Estimates, from a fitted model

We study Hf0.25Zr0.25Ti0.2425Sn0.25Ge0.0075O2, whose ML-estimated static dielectric constant is 31. For comparison, SnMo2H4O10 has an ML-estimated static dielectric constant ε(0) of 9. Quick answer: lead cadmium fluoride (Pb0.83Cd0.17F2) has a room-temperature ML-estimated static dielectric constant of 31.1.